Estimates, from a fitted model

For each compound: ML-estimated characteristic Debye temperature [K]; ML-estimated formation enthalpy [eV/atom]; ML-estimated Young's modulus [gigapascals]; ML-estimated atomic volume [Å³]; ML-estimated bulk modulus [GPa]
NbCoBi, 270 -0.05 150 18.46 140
Ta4Ag2S11, 219 -0.88 63 19.73 67
Ge2PdNi, 328 -0.37 150 14.67 140
DyNi2P0.17Ge1.83, 333 -0.71 140 15.68 130
Pt5Sn2Ce, 211 -0.81 130 18.73 160
ZrB6, 746 -0.34 250 9.09 190
orthorhombic Pt2Tb2P (Immm), 235 -1.34 130 20.0 130
Ta0.09Hf0.91, 194 -0.05 120 22.0 100
Fe1.848Co0.792SiTe2, 242 -0.22 78 18.22 56
AuY3, 183 -0.50 50 28.2 56
Ru7Tm4Sb6, 273 -0.65 160 19.13 130
V6DyGe6, 508 -0.45 250 15.27 150
Ru2BaP2, 322 -0.98 140 19.69 90
InTi3LiS8, 332 -1.31 71 19.66 58
Ir0.9021Co0.0279Te2, 225 -0.32 120 23.6 100
Ru4Ge12Cu, 379 -0.20 170 16.22 140